Estimates, from a fitted model

# ML-estimated Young's modulus [GPa]; ML-estimated H_V [GPa]; ML-estimated bulk modulus [GPa]; ML-estimated Debye temperature [K]; ML-estimated thermal conductivity [W/(cm K)]
ZrC0.576N0.384 | 421 23 238 690 0.457
CaPr2CrO7 | 112 6.4 98 380 0.0171
YSc3N | 138 4.4 85 430 0.132
Ti5Fe2Sn4 | 155 6.1 119 350 0.0259
Ce3Si2 | 77 4.2 52 230 0.0142
Cd2Co | 93 3.0 78 240 0.267
SrLi3TaH2O6 | 104 4.5 66 420 0.0148
Fe0.9Ga0.1 | 187 4.8 142 400 0.220
Ba(OSi)2 | 98 6.9 63 360 0.0311
Cr3Ir2 | 342 7.0 257 430 0.165
Sc3C2N | 266 15 167 710 0.179
PdMnF6 | 54 3.9 24.6 310 0.0274
LaSn2Te2 | 63 1.8 49.9 190 0.151
Cd1.16Ge2.84N0.86 | 87 4.3 77 260 0.064
LaHo2NbS7 | 95 3.4 74 300 0.0074
Pr2Zn15Ge2 | 118 4.4 81 330 0.223